Surrogate-model predictions

## film of tetragonal Mo5Ge3 (100) on NaCl-type ThGe (100)
ML-predicted r2SCAN+rVV10 results
work of separation W_sep: 2.07 J/m^2

## film of cubic YZn (100) on monoclinic TaAs2 (20-1)
ML-predicted r2SCAN+rVV10 results
work of separation W_sep: 3.35 J/m^2

## film of monoclinic Co2Al9 (001) on orthorhombic CaBr2 (010)
ML-predicted r2SCAN+rVV10 results
remark: this method failed a lab check: work of separation
work of separation W_sep: 0.41 J/m^2

## film of hexagonal CdS (0001)B on 4H-CdBr2 (0001) [4H polytype]
ML-predicted r2SCAN+rVV10 results
work of separation W_sep: 0.3 J/m^2

## La (111) coating on Mo2N (001)
ML-predicted r2SCAN+rVV10 results
remark: this method has passed no lab check, and failed one on pairs that react
work of separation W_sep: 2.75 J/m^2

## Pm-3n Nb3Pt(100) on I4/m Hf5Te4(100)
ML-predicted r2SCAN+rVV10 results
work of separation W_sep: 2.01 J/m^2

## film of cubic TmMg (100) on tetragonal TiGa3 (001)
ML-predicted r2SCAN+rVV10 results
work of separation W_sep: 3.18 J/m^2

## film of tetragonal FePt (001) on monoclinic Y2S3 (10-1)
ML-predicted r2SCAN+rVV10 results
remark: this method failed a lab check: work of separation
work of separation W_sep: 2.16 J/m^2